Properties predicted by machine learning for real and hypothetical materials (not simulated directly).

Calculations on C32H32CuN2O10 (P-1) with ML-r2SCAN+rVV10 yield an electron band mass of 19.2 m0.

With an ML model of a learned potential, we obtain for amorphous Si72V20Mg8 oxynitride with 6% N a mass density (ρ) of 2.54 g cm⁻³.

With ML-r2SCAN+rVV10 with HSE06 band edges, we obtain for Co2FeGa(111) deposited on bismuth oxytelluride (103) (remark: this method failed a lab check) an n-type SBH of -0.44 eV.

Calculations on the (110) surface of Sc12Fe6Ga (Im-3) with ML-r2SCAN yield a work function φ of 3.41 eV.